formula & space group & case & functional & remark & formation energy with Fermi level at valence band top (charge 0) [eV] \\
\hline
monoclinic Ag₂Al₂TeSe₃ & C2, no. 5 & fluorine replacing tellurium (F(Te)), growth conditions most conducive to defect formation & ML-r²SCAN+rVV10 with HSE06 band edges & further charges may be stable & 2.68 \\
tetragonal CdBeTe₂ & I4̄2d, no. 122 & iodine replacing tellurium (I(Te)), growth conditions most conducive to defect formation & ML-r²SCAN+rVV10 with HSE06 band edges & further charges may be stable & 2.00 \\
monoclinic CuSi₂P₃ & Cc, no. 9 & manganese replacing copper (Mn(Cu)), growth conditions most conducive to defect formation & ML-r²SCAN with HSE06 band edges & further charges may be stable & 1.01 \\
monoclinic Cu₂ZnSiTe₂S₂ & C2, no. 5 & magnesium replacing copper (Mg(Cu)), growth conditions most conducive to defect formation & ML-r²SCAN with HSE06 band edges & further charges may be stable & 2.07 \\
trigonal mercury selenide & P3₂21, no. 154 & boron replacing mercury (B(Hg)), growth conditions most conducive to defect formation & ML-r²SCAN+rVV10 with HSE06 band edges & further charges may be stable & 2.32 \\
tetragonal CaZrNb₂O₈ & I4̄m2, no. 119 & niobium-on-zirconium antisite defect (Nb(Zr)), growth conditions most conducive to defect formation & ML-r²SCAN with HSE06 band edges & further charges may be stable & 1.12 \\
monoclinic cadmium tetraphosphide & P2₁/c, no. 14 & nitrogen replacing phosphorus (N(P)), growth conditions most conducive to defect formation & ML-r²SCAN with HSE06 band edges & further charges may be stable & 1.40 \\
tetragonal Ca₃BN₃ & P4/mmm, no. 123 & carbon replacing nitrogen (C(N)), growth conditions most conducive to defect formation & ML-r²SCAN with HSE06 band edges & further charges may be stable & 1.09 \\
tetragonal TbSF & P4/nmm, no. 129 & hydrogen interstitial defect (Hᵢ), growth conditions most conducive to defect formation & ML-r²SCAN with HSE06 band edges & further charges may be stable & 2.44 \\
MgCa3Ge2 & Pmc21 & Ca on Mg's site, in the growth that favours it most & ML-r²SCAN with HSE06 band edges & further charges may be stable & 0.22 \\
cubic Cd₃BeSe₄ & P4̄3m, no. 215 & yttrium replacing cadmium (Y(Cd)), growth conditions most conducive to defect formation & ML-r²SCAN with HSE06 band edges & further charges may be stable & 1.69 \\
triclinic yttrium bromide & P1̄, no. 2 & nitrogen replacing bromine (N(Br)), growth conditions most conducive to defect formation & ML-r²SCAN with HSE06 band edges & further charges may be stable & 3.18 \\